Machine-learning estimates, not calculations

[ML-estimated HSE06] GaP in F-43m, Ta_int in the 0 charge state, zinc-blende: activation energy for migration = 1.61 eV
[ML-r2SCAN] SiC, Zn interstitial in charge state +1, 4H: rate-limiting migration barrier = 1.16 eV
[ML-r2SCAN] rhombohedral LaAlO3, Ta atom at an interstitial site in the +1 charge state: rate-limiting migration barrier = 1.63 eV